Within ML-r2SCAN, quasi-harmonic to first order, TmMgScCS2 in P3m1 is found to have a mean linear thermal expansion coefficient at room temperature from r2SCAN of 10.2 ×10⁻⁶ K⁻¹.

ordered CdSe0.5Te0.5 in P-4m2 was studied in ML-r²SCAN, where its average linear thermal expansion coefficient at room temperature equals 4.6 ×10⁻⁶ K⁻¹.

Within ML-r2SCAN+rVV10, quasi-harmonic to first order, MgCdZn2Te4 in I-42m is found to have a mean linear thermal expansion coefficient at room temperature from r2SCAN of 6.7 ×10⁻⁶ K⁻¹.

NiCr3N4 in C2/m was studied in ML-r2SCAN, quasi-harmonic to first order, where its mean linear thermal expansion coefficient at room temperature from r2SCAN equals 7.4 ×10⁻⁶ K⁻¹.

Within ML-r2SCAN, quasi-harmonic to first order, Y2Al15Fe12Tc3Pd in P63/mmc is found to have a mean linear thermal expansion coefficient at room temperature from r2SCAN of 9.6 ×10⁻⁶ K⁻¹.

Ti4NbRh5 in P4/mmm was studied in ML-r2SCAN, quasi-harmonic to first order, where its mean linear thermal expansion coefficient at room temperature from r2SCAN equals 8.7 ×10⁻⁶ K⁻¹.

YAl2 in Fd-3m was studied in ML-r2SCAN, quasi-harmonic to first order, where its mean linear thermal expansion coefficient at room temperature from r2SCAN equals 10.7 ×10⁻⁶ K⁻¹.

Within ML-r²SCAN, Ag2HgSiS4 in I-42m is found to have an average linear thermal expansion coefficient at room temperature of 6.8 ×10⁻⁶ K⁻¹.

AlBN2 in P-4m2 was studied in ML-r²SCAN, where its average linear thermal expansion coefficient at room temperature equals 3.1 ×10⁻⁶ K⁻¹.

Within ML-r²SCAN, Sr5Ge9Mo in Fddd is found to have an average linear thermal expansion coefficient at room temperature of 14.4 ×10⁻⁶ K⁻¹.

Within ML-r²SCAN, TiSi in Pm is found to have an average linear thermal expansion coefficient at room temperature of 8.2 ×10⁻⁶ K⁻¹.

Within ML-r²SCAN, YAsO in P4/nmm is found to have an average linear thermal expansion coefficient at room temperature of 13.6 ×10⁻⁶ K⁻¹.

Within ML-r2SCAN, quasi-harmonic to first order, RbCu2Ga3O6 in R-3m is found to have a mean linear thermal expansion coefficient at room temperature from r2SCAN of 9.0 ×10⁻⁶ K⁻¹.

Within ML-r2SCAN, quasi-harmonic to first order, Sr2Hf7O16 in R-3 is found to have a mean linear thermal expansion coefficient at room temperature from r2SCAN of 7.0 ×10⁻⁶ K⁻¹.

Within ML-r2SCAN+U, Ba2SrAl2MoO9 in P21/m is found to have an average linear thermal expansion coefficient at room temperature of 10.7 ×10⁻⁶ K⁻¹.

Within ML-r2SCAN, quasi-harmonic to first order, Ga21O24N5 in P312 is found to have a mean linear thermal expansion coefficient at room temperature from r2SCAN of 5.0 ×10⁻⁶ K⁻¹.

GdNi3ZnB in Cmmm was studied in ML-r²SCAN, where its average linear thermal expansion coefficient at room temperature equals 11.1 ×10⁻⁶ K⁻¹.

Within ML-r²SCAN, RhPt2Zn5 in I4/mmm is found to have an average linear thermal expansion coefficient at room temperature of 12.8 ×10⁻⁶ K⁻¹.

Within ML-r2SCAN, quasi-harmonic to first order, PuMnSb2 in Cmcm is found to have a mean linear thermal expansion coefficient at room temperature from r2SCAN of 16.2 ×10⁻⁶ K⁻¹.

Within ML-r2SCAN, quasi-harmonic to first order, Sc2Rh3Pd3 in Pmmm is found to have a mean linear thermal expansion coefficient at room temperature from r2SCAN of 10.6 ×10⁻⁶ K⁻¹.

Within ML-r²SCAN, HfPd5Sn in P4 is found to have an average linear thermal expansion coefficient at room temperature of 11.2 ×10⁻⁶ K⁻¹.

Within ML-r2SCAN, quasi-harmonic to first order, CaMg15O16 in Cmmm is found to have a mean linear thermal expansion coefficient at room temperature from r2SCAN of 11.1 ×10⁻⁶ K⁻¹.

Within ML-r2SCAN, quasi-harmonic to first order, Zr3BN2 in Immm is found to have a mean linear thermal expansion coefficient at room temperature from r2SCAN of 6.4 ×10⁻⁶ K⁻¹.

Within ML-r²SCAN, PtIrIn2 in Cmcm is found to have an average linear thermal expansion coefficient at room temperature of 11.1 ×10⁻⁶ K⁻¹.